Machine-learning estimates for possibly hypothetical materials.

- film of MgSiN$_2$(100) [Pna2$_1$] on ZrO$_2$(101) [P4$_2$/nmc]: ML-r2SCAN+rVV10 with HSE06 band edges VBO (MgSiN$_2$ relative to ZrO$_2$) 1.7 eV
- film of BaPdS$_2$(110) [Cmcm] on As$_2$Te$_3$(201) [C2/m]: ML-r2SCAN+rVV10 with HSE06 band edges VBO (BaPdS$_2$ relative to As$_2$Te$_3$) 0.0 eV
- film of NaAlF$_4$(010) [Cmcm] on ZrO$_2$(110) [Pca2$_1$]: ML-r2SCAN+rVV10 with HSE06 band edges VBO (NaAlF$_4$ relative to ZrO$_2$) -3.6 eV
- Imm2 SrSi6N8(010) on Fd-3m Ca2Nb2O7(110): ML-r2SCAN+rVV10 with HSE06 band edges VBO (SrSi$_6$N$_8$ relative to Ca$_2$Nb$_2$O$_7$) 0.6 eV